A fitted model's guesses for materials that may not exist:

A neutral O vacancy in ZnSbAsO6 (space group R32) (O-rich) was studied in ML-HSE06, where its ΔE$_{f}$ equals 3.36 eV.
A neutral O monovacancy in GeB$_{2}$O$_{4}$ (space group Pna2$_{1}$) (oxygen-rich environment) was studied in ML-r2SCAN, where its ΔE$_{f}$ equals 5.76 eV.
Within ML-r²SCAN+U, a neutral O monovacancy in Sr$_{2}$La$_{2}$V$_{6}$CoPdO$_{16}$ (space group P2/m) (oxygen-rich environment) is found to have a ΔE$_{f}$ of 4.47 eV.
Within ML-r2SCAN, a neutral N monovacancy in C$_{8}$H$_{12}$N$_{2}$S$_{4}$ (space group P2$_{1}$/c) (nitrogen-rich environment) is found to have a ΔE$_{f}$ of 1.81 eV.